Values estimated by a neural network for real and hypothetical materials (not simulated directly)

Cs2F7Lu3O9Se3 [No. 14], T = 300 K; ML-r2SCAN meta-GGA; isotopically pure lattice thermal conductivity 0.76 W/(m K)
La2MnTe4 [No. 227], T = 300 K; ML-r²SCAN+rVV10; isotopically pure lattice thermal conductivity 1.96 W/(m K)
La2MnS6Sc [No. 14], T = 300 K; ML-r2SCAN meta-GGA; isotopically pure lattice thermal conductivity 1.78 W/(m K)
Cu2FeIrO4 [No. 164], T = 300 K; ML-r²SCAN+U; isotopically pure lattice thermal conductivity 27.1 W/(m K)
Mg10O2Po2S3Se3 [No. 25], temperature: 300; ML-r²SCAN+rVV10; mean lattice thermal conductivity with one isotope of each element at 300 K by the Boltzmann equation in r2SCAN 4.0 W/(m K)
Al3InTe2Se4 [R-3m]; ML-r²SCAN+D4; mean lattice thermal conductivity with one isotope of each element at 300 K by the Boltzmann equation in r2SCAN 2.22 W/(m K)
Mo3O5 [No. 12], T = 300 K; ML-r²SCAN+U; isotopically pure lattice thermal conductivity 17.9 W/(m K)
SrCaSn2O6 [Pmn21]; ML-r2SCAN meta-GGA; mean lattice thermal conductivity with one isotope of each element at 300 K by the Boltzmann equation in r2SCAN 5.1 W/(m K)
BaCuLaO3 [No. 62], T = 300 K; ML-r2SCAN meta-GGA; isotopically pure lattice thermal conductivity 2.28 W/(m K)
Cu2NiZnO4 [P2/m], at 300 K; ML-r²SCAN+U; isotopically pure lattice thermal conductivity 17.6 W/(m K)
CaGd2O4 [No. 63], T = 300 K; ML-r2SCAN meta-GGA; isotopically pure lattice thermal conductivity 4.1 W/(m K)
CdS3Sn [No. 62], T = 300 K; ML-r²SCAN+rVV10; isotopically pure lattice thermal conductivity 2.67 W/(m K)
CaN2W [No. 160], temperature: 300; ML-r2SCAN meta-GGA; mean lattice thermal conductivity with one isotope of each element at 300 K by the Boltzmann equation in r2SCAN 64 W/(m K)
Co2CuMn7O31S7 [No. 63], T = 300 K; ML-r²SCAN+U; isotopically pure lattice thermal conductivity 2.04 W/(m K)
Ca2IrMoO12Zn4 [No. 1], temperature: 300; ML-r2SCAN meta-GGA; mean lattice thermal conductivity with one isotope of each element at 300 K by the Boltzmann equation in r2SCAN 2.19 W/(m K)
Br6NaW [No. 15], T = 300 K; ML-r²SCAN+U+rVV10; isotopically pure lattice thermal conductivity 0.69 W/(m K)
Ba12GeIn8Se15Te7 [No. 2], T = 300 K; ML-r²SCAN+rVV10; isotopically pure lattice thermal conductivity 0.72 W/(m K)
CF2Y2 [No. 166], T = 300 K; ML-r²SCAN+rVV10; isotopically pure lattice thermal conductivity 8.8 W/(m K)
ZnAlBSe4 [I-4]; ML-r2SCAN meta-GGA; mean lattice thermal conductivity with one isotope of each element at 300 K by the Boltzmann equation in r2SCAN 10.0 W/(m K)
AsCaMn2N [No. 63], T = 300 K; ML-r2SCAN meta-GGA; isotopically pure lattice thermal conductivity 7.7 W/(m K)
Ba2O16Ti7 [No. 148], T = 300 K; ML-r2SCAN meta-GGA; isotopically pure lattice thermal conductivity 2.49 W/(m K)
Hf2Ni5O15W2 [No. 164], temperature: 300; ML-r2SCAN meta-GGA; mean lattice thermal conductivity with one isotope of each element at 300 K by the Boltzmann equation in r2SCAN 4.8 W/(m K)
Fe2Hf4O11 [No. 94]; ML-r²SCAN+rVV10; mean lattice thermal conductivity with one isotope of each element at 300 K by the Boltzmann equation in r2SCAN 4.2 W/(m K)
Fe2O2(O2) [C2/m]; ML-r2SCAN meta-GGA; mean lattice thermal conductivity with one isotope of each element at 300 K by the Boltzmann equation in r2SCAN 25.1 W/(m K)